Estimates for ideal, clean interfaces

When a film of InTe(100) [Fm-3m] on Ta<sub>2</sub>N(0001) [P-31m] is calculated with surrogate r²SCAN+rVV10, the work of separation is 2.67 J/m².

We ran surrogate r²SCAN+rVV10 on a film of Hf<sub>2</sub>Si(211) [I4/mcm] on Cr<sub>5</sub>B<sub>3</sub>(101) [I4/mcm] and found that its work of separation is 5.05 J/m².

We ran surrogate r²SCAN+rVV10 on a film of Hf<sub>3</sub>Si<sub>2</sub>(110) [P4/mbm] on RuGa<sub>2</sub>(111) [Fddd] (remark: this method failed a lab check: work of separation) and found that its work of separation is 3.57 J/m².

When a film of Sr<sub>2</sub>PdO<sub>3</sub>(001) [Immm] on SrIn<sub>2</sub>P<sub>2</sub>(0001) [P6<sub>3</sub>/mmc] is calculated with surrogate r²SCAN+rVV10, the work of separation is 0.94 J/m².

When PtCoO<sub>2</sub>(01−12) covered by K(110) is calculated with surrogate r²SCAN+rVV10 (remark: this method has passed no lab check, and failed one on pairs that react), the work of separation is 1.22 J/m².

We ran surrogate r²SCAN+rVV10 on a film of Pb(110) [Fm-3m] on TiW(100) [Fd-3m] [bcc (100)] and found that its work of separation is 2.44 J/m².

When a film of TaN(11-20) [P-62m] on CoPt(100) [P4/mmm] is calculated with surrogate r²SCAN+rVV10, the work of separation is 2.87 J/m².

When a film of W(111) [Pm-3n] on BeS(111)B [F-43m] is calculated with surrogate r²SCAN+rVV10 (remark: this method failed a lab check: work of separation), the work of separation is 2.87 J/m².

We ran surrogate r²SCAN+rVV10 on a film of Ti<sub>3</sub>InN(100) [Pm-3m] on InSe(0001) [P-6m2] (remark: this method failed a lab check: work of separation) and found that its work of separation is 1.69 J/m².

When a film of FePt(001) [P4/mmm] on MoN(10-10) [P6<sub>3</sub>mc] is calculated with surrogate r²SCAN+rVV10, the work of separation is 4.09 J/m².

We ran surrogate r²SCAN+rVV10 on ZrSi<sub>2</sub>(001) covered by Sc(0001) (remark: this method has passed no lab check, and failed one on pairs that react) and found that its work of separation is 3.1 J/m².

We ran surrogate r²SCAN+rVV10 on R-3m Y2C(10-14) on Ama2 Sr2SnS4(100) (remark: this method failed a lab check: work of separation) and found that its work of separation is 2.44 J/m².

When a film of Ti<sub>3</sub>Ge(110) [I-4] on TaGe<sub>2</sub>(0001) [P6<sub>2</sub>22] is calculated with surrogate r²SCAN+rVV10, the work of separation is 3.41 J/m².

We ran surrogate r²SCAN+rVV10 on a film of MoB(001) [I4<sub>1</sub>/amd] on TiS<sub>3</sub>(001) [P2<sub>1</sub>/m] (remark: this method failed a lab check: work of separation) and found that its work of separation is 1.19 J/m².

We ran surrogate r²SCAN+rVV10 on a film of La(100) [Fm-3m] on Al(110) [Fm-3m] and found that its work of separation is 2.45 J/m².

When a film of CuAu(101) [P4/mmm] on SrS<sub>2</sub>(100) [I4/mcm] is calculated with surrogate r²SCAN+rVV10 (remark: this method failed a lab check: work of separation), the work of separation is 1.2 J/m².

We ran surrogate r²SCAN+rVV10 on a film of ZrTe<sub>3</sub>(001) [P2<sub>1</sub>/m] on V<sub>3</sub>B<sub>2</sub>(201) [P4/mbm] and found that its work of separation is 1.97 J/m².

When a film of Rb<sub>2</sub>TeCl<sub>6</sub>(100) [Fm-3m] on Li<sub>3</sub>Sb(100) [Fm-3m] is calculated with surrogate r²SCAN+rVV10, the work of separation is 0.84 J/m².

When a film of IrGe(001) [Pnma] on Lu<sub>2</sub>Si<sub>2</sub>O<sub>7</sub>(010) [C2/m] is calculated with surrogate r²SCAN+rVV10 (remark: this method failed a lab check: work of separation), the work of separation is 1.25 J/m².

We ran surrogate r²SCAN+rVV10 on a film of TiSi<sub>2</sub>(001) [Cmcm] on CoGa(110) [Pm-3m] and found that its work of separation is 2.94 J/m².

We ran surrogate r²SCAN+rVV10 on Fm-3m LaMg3(100) on Pm-3m CoGa(110) and found that its work of separation is 2.37 J/m².

We ran surrogate r²SCAN+rVV10 on a film of LaMg(110) [Pm-3m] on ZrMo<sub>2</sub>(100) [Fd-3m] and found that its work of separation is 2.75 J/m².

When a film of TlBiS<sub>2</sub>(10-14) [R-3m] on As<sub>2</sub>O<sub>5</sub>(100) [P2<sub>1</sub>2<sub>1</sub>2<sub>1</sub>] is calculated with surrogate r²SCAN+rVV10, the work of separation is 1.24 J/m².

We ran surrogate r²SCAN+rVV10 on a film of LiPd(10-10) [P-6m2] on ThNi<sub>2</sub>(10-10) [P6/mmm] and found that its work of separation is 3.5 J/m².